Surrogate-model predictions

{"compound": "cubic BaMoO3 (110)/hexagonal TaB2 (0001) junction", "method": "estimated r2SCAN+rVV10", "ideal work of separation (W_sep) [J m-2]": 2.5}
{"compound": "hexagonal Tc (0001)/TiSi2 (010) [Cmcm] junction", "method": "estimated r2SCAN+rVV10", "ideal work of separation (W_sep) [J m-2]": 4.6}
{"compound": "tetragonal Ti4O5 (100)/hexagonal Re (10-11) junction", "method": "estimated r2SCAN+rVV10", "ideal work of separation (W_sep) [J m-2]": 4.1}
{"compound": "Heusler Co2MnSn (100)/tetragonal AgIn5Se8 (001) junction", "method": "estimated r2SCAN+rVV10", "remark": "this method failed a lab check: work of separation", "ideal work of separation (W_sep) [J m-2]": 1.9}
{"compound": "fcc Au (100)/hexagonal BN (0001) junction", "method": "estimated r2SCAN+rVV10", "remark": "this method failed a lab check: work of separation", "ideal work of separation (W_sep) [J m-2]": 0.5}
{"compound": "cubic LaMg2 (111)/cubic RuAl (100) junction", "method": "estimated r2SCAN+rVV10", "ideal work of separation (W_sep) [J m-2]": 4.2}
{"compound": "P-3m1 Ta2C(0001) on Fm-3m ScB12(100)", "method": "estimated r2SCAN+rVV10", "ideal work of separation (W_sep) [J m-2]": 5}
{"compound": "orthorhombic FeB (110)/cubic ScSb (100) junction", "method": "estimated r2SCAN+rVV10", "ideal work of separation (W_sep) [J m-2]": 2}
{"compound": "CsCl-type NdCd (100)/orthorhombic Ru2Si (100) junction", "method": "estimated r2SCAN+rVV10", "ideal work of separation (W_sep) [J m-2]": 4.6}
{"compound": "D022 NbGa3 (101)/hexagonal Sr (0001) junction", "method": "estimated r2SCAN+rVV10", "ideal work of separation (W_sep) [J m-2]": 2}
{"compound": "cubic MgPd (100)/orthorhombic NbB (010) junction", "method": "estimated r2SCAN+rVV10", "ideal work of separation (W_sep) [J m-2]": 4.9}
{"compound": "P6/mmm TaB2(0001) on I4/mcm Co2B(110)", "method": "estimated r2SCAN+rVV10", "ideal work of separation (W_sep) [J m-2]": 5.4}